Estimates, from a fitted model

# ML-estimated band gap [electron volts]; ML-estimated atomic volume [Å³]; ML-estimated electronic dielectric constant; ML-estimated energy of formation [eV/atom]; ML-estimated bulk modulus K [GPa]
Ba₅HgSe₆ | 2.48 33.2 5.5 -1.97 41.9
NaEuSe₂ (R3̄m) | 1.42 26.3 6.4 -1.75 41.1
K₁.₉Rb₀.₁WO₄ | 5.48 18.53 2.67 -2.35 28.7
LiNb₀.₉As₀.₁O₃ (Amm2) | 3.75 10.90 4.61 -2.68 114
NaB₂.₈₈In₀.₁₂V₂S₁₀ | 1.55 20.1 5.9 -0.76 24.9
HLa(RuO3)2 | 0.47 11.42 8.9 -1.87 152
Zn₂MgO₂Cl₂ | 4.70 15.39 3.21 -2.05 64
Br2Cl5IK2Zr | 2.51 31.6 3.30 -1.74 12.6
Li₁.₂₅Na₀.₇₅SrGeS₄ | 3.77 21.7 4.47 -1.43 39.3
MgTi2(AsO5)2 | 3.24 12.02 3.73 -2.42 103
Zn₀.₁₆TeHg₀.₈₄ | 0.14 32.7 12.4 -0.21 44.1
TiCrTa₂O₁₀ | 2.51 14.97 4.30 -2.71 83
Ce₂.₉₇La₀.₀₃Mg₀.₅SiS₇ | 2.41 23.0 5.4 -2.02 65
Rb₉In₁₃Se₂₄ | 2.26 31.9 4.94 -1.00 19.8
BiPbS₃ (C2/m) | 0.89 25.2 12.9 -0.36 42.8
Ru0.9Rh0.1Sb2 (Pnnm) | 0.32 21.0 22.8 -0.24 119
CdZnSe2O6 | 4.56 14.06 3.56 -1.23 52
Ho₃GaS₆ | 2.83 22.3 5.9 -1.99 78
LiB₃(ClO₂)₂ | 7.34 13.91 2.52 -2.30 27.8
La2ScTaO7 | 4.23 13.67 4.43 -3.71 144
Si₂.₉₂Sn₀.₀₈N₄ | 4.95 10.74 4.04 -1.19 240
SiSn₀.₆Ge₀.₄ | 0.82 24.2 14.4 0.02 74
Cu₂InAlS₄ | 2.27 19.79 5.9 -0.82 81
NdB(SbO4)2 | 3.49 12.65 3.49 -2.36 117
Cs2AgBi0.93Sb0.07Br6 | 2.14 36.2 4.83 -1.26 23.7
CuNa₀.₀₁In₀.₉₉Te₂ | 0.98 29.6 9.8 -0.33 41.6
Ga6Te10Ge | 1.03 31.0 9.4 -0.45 31.2
Pr₆Y₂MnNiO₁₅ | 1.99 13.47 4.64 -3.35 151
CeSnO₄ | 2.94 12.92 5.01 -2.86 186
Al₂Hg₃Br₈ | 3.23 32.4 3.81 -1.02 12.7
KYbS₀.₆Se₁.₄ | 2.14 26.9 4.98 -1.88 45.5
Co₃As₂O₈ | 3.40 11.90 3.43 -1.45 90